Estimated by a model fitted to DFT

## c-BN, Sn–Zr defect pair (Sn_B–Zr_B)
ML-estimated HSE results
binding energy (positive if they attract) (between neutral defects): 1.67 eV

## α-Al2O3 (R-3c), Ag on Al's site next to C on O's site
ML-predicted HSE results
remark: shallow levels aren't counted
transition level above valence band (0/-2): 4.17 eV

## monoclinic Ga2O3, S–N defect pair (S_O–N_i)
ML-HSE results
binding energy (positive if they attract) (S_O(+4) + N_i(+1) → S_O–N_i(+5)): -0.09 eV

## tetragonal TiSrO3, interstitial Ni diffusion, charge state +1
estimated r²SCAN results
migration barrier: 1.69 eV

## MgO, vacancy–Fe defect pair (Vac_Mg–Fe_i)
ML-estimated HSE results
binding energy (positive if they attract) (between neutral defects): 9.09 eV

## CuAu-I ordered GaInAs2, Hf–K defect pair (Hf_Ga–K_In), ordered alloy
ML-HSE results
binding energy (positive if they attract) (Hf_Ga(+1) + K_In(-2) → Hf_Ga–K_In(-1)): 0.48 eV

## CdTe, Re–Li defect pair (Re_Cd–Li_i)
ML-estimated HSE results
binding energy (positive if they attract) (Re_Cd(0) + Li_i(+1) + e⁻ → Re_Cd–Li_i(0)): 0.13 eV

## wurtzite GaN (P63mc), Y on Ga's site next to interstitial F
surrogate HSE results
remark: shallow levels aren't counted
transition level below conduction band (0/-1): 2.57 eV

## zinc-blende InP (F-43m), F on P's site next to Fe on In's site
ML-HSE results
binding energy (positive if they attract) (F_P(+2) + Fe_In(-1) → F_P–Fe_In(+1)): 1.21 eV

## zinc-blende AlAs (F-43m), Ca on Al's site next to Sn on Al's site
estimated HSE results
binding energy (positive if they attract) (Ca_Al(-1) + Sn_Al(+1) → Ca_Al–Sn_Al(0)): 0.34 eV

## sphalerite (ZnS), Mn–O defect pair (Mn_Zn–O_S)
estimated HSE results
binding energy (positive if they attract) (between neutral defects): 0.28 eV

## β-Si3N4 (P63/m), Ag on Si's site next to C on N's site
ML-HSE results
remark: shallow levels aren't counted
transition level above valence band (0/-1): 1.86 eV

## 4H-SiC (P63mc), B–S defect pair (B_Si–S_Si)
estimated HSE results
binding energy (positive if they attract) (B_Si(-1) + S_Si(0) → B_Si–S_Si(-1)): 0.33 eV

## cubic In2O3, Na–Nb defect pair (Na_In–Nb_In)
surrogate HSE results
binding energy (positive if they attract) (between neutral defects): 5.25 eV

## zinc-blende GaAs (F-43m), interstitial H next to interstitial Na
estimated HSE results
binding energy (positive if they attract) (between neutral defects): 1.61 eV

## monoclinic HfO2, La–vacancy defect pair (La_Hf–Vac_Hf)
ML-estimated HSE results
binding energy (positive if they attract) (Fermi level at mid-gap): -0.21 eV

## C54 TiSi2, diffusion of Si-site Ni via Si vacancies
estimated r²SCAN results
migration barrier: 1.12 eV

## 2H-WSe2, N–Mn defect pair (N_Se–Mn_i)
ML-predicted HSE results
remark: shallow levels aren't counted
transition level above valence band (+2/+1): 0.57 eV

## m-ZrO2, C–Cu defect pair (C_O–Cu_i)
ML-predicted HSE results
remark: shallow levels aren't counted
transition level above valence band (+7/+5): 2.27 eV

## monoclinic ZrHfO4 (Pc), La–O defect pair (La_Zr–O_i), ordered alloy
ML-estimated HSE results
remark: shallow levels aren't counted
transition level below conduction band (-1/-3): 3.21 eV

## BAs (F-43m), Ni migration by the vacancy mechanism, zinc-blende, on B's site, paired with a vacancy of B, charge -2
ML-predicted r²SCAN results
migration barrier: 3.4 eV

## 2H-MoS2 (P63/mmc), La on Mo's site next to interstitial Cl
ML-estimated HSE results
remark: shallow levels aren't counted
transition level above valence band (0/-1): 1.23 eV

## alpha-quartz SiO2 (P3221), As–As defect pair (As_O–As_Si)
surrogate HSE results
binding energy (positive if they attract) (Fermi level at the valence band's top): -0.05 eV

## zircon-type ZrSiO4, Ta–vacancy defect pair (Ta_Si–Vac_Zr)
ML-estimated HSE results
binding energy (positive if they attract) (Ta_Si(+1) + v_Zr(-4) → Ta_Si–v_Zr(-3)): 2.04 eV